Output of a DFT surrogate for real and hypothetical materials (not first-principles results).

When ML MoSe<sub>2</sub> on a Ti<sub>2</sub>CCl<sub>2</sub> electrode is calculated with ML-r²SCAN+rVV10 with HSE06 band edges (remark: this method failed a lab check), the barrier height Φ<sub>Bn</sub> is 0.92 eV.

When ML GaSe on an Au(110) electrode is calculated with ML-r²SCAN+rVV10 with HSE06 band edges (remark: this method failed a lab check), the barrier height Φ<sub>Bn</sub> is 0.81 eV.

We ran ML-r²SCAN+rVV10 with HSE06 band edges on ML BiOCl on a VN(100) electrode (remark: this method failed a lab check) and found that its barrier height Φ<sub>Bn</sub> is -0.39 eV.

When ML MoSSe (Se side down) on a VSe<sub>2</sub> electrode is calculated with ML-r²SCAN+rVV10 with HSE06 band edges (remark: this method failed a lab check), the barrier height Φ<sub>Bn</sub> is 1.45 eV.